Calculated results with some random noise added

Task: estimate the approximate DFT-HSE06 result for Li on Zn's site next to interstitial H in wurtzite ZnO (space group P63mc) (remark: Li_Zn probably holds its hole too weakly here).
Answer: pairing energy (energy released on pairing) for Li$_{Zn}$ (q = -1) + H$_{i}$ (q = +1) ⇌ (Li$_{Zn}$–H$_{i}$) (q = 0) 0.93 eV

Q: What does approximate DFT-HSE06 give for Cl on O's site next to Ge on Ga's site in β-Ga2O3 (space group C2/m)?
A: The pairing energy (energy released on pairing) for Cl$_{O}$ (q = +1) + Ge$_{Ga}$ (q = +1) + 2 e⁻ ⇌ (Cl$_{O}$–Ge$_{Ga}$) (q = 0) is 0.2 eV.

Task: estimate the approximate DFT-HSE06 result for the C$_{O}$-Sn$_{Hf}$ complex in monoclinic HfO$_{2}$ (remark: some electrons of C_O–Sn_Hf(-4) may be the host's own).
Answer: pairing energy (energy released on pairing) for C$_{O}$ (q = -2) + Sn$_{Hf}$ (q = -2) ⇌ (C$_{O}$–Sn$_{Hf}$) (q = -4) -1.11 eV

Task: estimate the approximate DFT-HSE06 result for the As$_{Ge}$-P$_{Ge}$ complex in diamond-cubic Ge (space group Fd$\bar{3}$m, cubic).
Answer: pairing energy (energy released on pairing) for n-type limit, E$_{F}$ = E$_{c}$ 0.08 eV